ML-r²SCAN+U predicts that Co2ZrGe4O12 (space group P4/nbm) (remark: without LO-TO splitting) has an ω_max(Γ) of 900 1/cm.
ML-r²SCAN+rVV10 gives amorphous Sb37Si24Te39 (remark: a learned potential made the glass) a ΔE_form of 0.1 eV atom⁻¹.
ML-r²SCAN+rVV10 gives the (100) surface of TlBO2 (space group P41) an IP of 5.6 eV.
ML-r²SCAN+rVV10 gives a-Si0.96Ta0.04O1.57N0.3 (remark: a learned potential made the glass) a density (d) of 2.6 g/cc.
ML-r²SCAN gives ScPtSi (space group Pnma) an intrinsic resistivity at 300 K of 36 uOhm cm.
ML-r²SCAN gives FeCoIr (space group I4mm) a free-carrier plasma frequency of 6.0 eV.
ML-r²SCAN+rVV10 predicts that MoSi2(001)/hexagonal C(0001) (remark: this method failed a lab check) has a W_sep of 0.4 J/m².
ML-r²SCAN gives a ScIr2/Ga2AsSb(001) Schottky contact an interfacial energy per unit area (γ_int) of 0.4 J/m².
ML-HSE06 with spin–orbit coupling gives an AlxGa1−xN (x = 0.25)/In0.25Al0.125Ga0.625N heterostructure on a (0001) AlN substrate (remark: this method failed a lab check) a CBO (second layer relative to the first layer) of -0.9 eV.
ML-r²SCAN predicts that CuB2C2 (space group P4/mbm) has a free-carrier plasma frequency of 4.3 eV.
ML-r²SCAN gives a V2C/GaSb(001) Schottky contact an interfacial energy per unit area (γ_int) of 1.5 J/m².
ML-optB86b-vdW gives Sn4SbSe3 (space group R-3m) an E_f of -0.3 eV atom⁻¹.